We used a machine-learned model to estimate what the named method would give for every value below; these are not calculations or measurements. Some random noise has been added.

For reference, the estimated HSE06 stepwise interstitial binding energy for the defect in germanium made by adding an extra Ni atom between lattice sites to a vacant site bordered by four Mg in substitutional positions (remark: all defects neutral) is about 1.8 eV.
Within the estimated HSE06 approximation, the binding energy for N on the Si sublattice as a nearest neighbour of substitutional Bi on the Ge site in SiGe (F-43m) (remark: all defects neutral) takes the value 1.6 eV.
Density functional theory with estimated HSE06 puts the trapping energy (energy released when the neutral cluster binds one more neutral interstitial) for an extra Mo atom between lattice sites trapped by a vacant site bordered by one Mg in substitutional positions in germanium at 2.3 eV.
In the estimated HSE06 description of an extra Hf atom between lattice sites and Cd at a site normally held by Ge in adjacent positions in the SiGe, ordered as zinc blende (the real alloy is random) lattice, the pairing energy (isolated neutral defects minus neutral pair, positive if bound) is 1.9 eV.
Note that the estimated HSE06 trap binding energy (last interstitial only, all species neutral, positive if trapped) for the Al_i defect bound to the dopant-decorated vacancy As2V in Ge (Fd-3m) is 4.5 eV.
In this work, the neutral complex binding energy for the Co-on-Si substitution adjacent to substitutional Ag on the Ge site in SiGe at the estimated HSE06 level is 0.2 eV.
